Estimates, from a fitted model

Columns: ML-estimated static relative permittivity; ML-estimated bandgap [electron volts]; ML-estimated formation energy [eV per atom]; ML-estimated compression modulus [GPa]
RbBi₂ClO₆: 17.4 3.72 -0.9 32.0
monoclinic La₂Mn₀.₉₂Zn₀.₀₈CoO₆ (P2₁/c, #14): 19.2 1.19 -2.8 156
Ba₂Dy₀.₉₆Co₀.₀₄SbCe₀.₀₁₈O₆.₀₄: 18.6 3.15 -3.0 149
MnNi₂O₃: 14.0 3.27 -1.5 170
Sr3CuMnO6: 13.4 1.62 -2.5 124
SnAg4W4O16 (I41/a): 15.1 2.98 -1.7 73
PbTi₀.₄₅Hf₀.₅₅O₃: 338 3.56 -2.6 102
triclinic CsCuCl₄O₁₂ (P1̄, #2): 5.1 3.06 -0.39 16.0
LiNb0.75Ta0.25ZnO4: 15.3 3.78 -2.6 123
Sr₃LaNb₃Se₁₂: 22.6 1.18 -1.4 43.2
ZnH2SeO5 (P-1): 7.5 4.65 -1.1 47.6
Pb₂Sc₀.₁₉Nb₁.₈₁O₆: 118 3.28 -2.3 93
GdSnBO₅: 13.7 4.82 -2.8 157
Ca₂Gd₃TaSb₄O₁₉: 16.6 4.04 -2.7 143
trigonal Ca₅Nb₂P₂O₁₅ (P3̄m1, #164): 14.2 4.27 -3.2 90
rhombohedral Ti₁.₁₅Fe₀.₈₅O₃ (R3̄, #148): 21.9 1.36 -2.7 162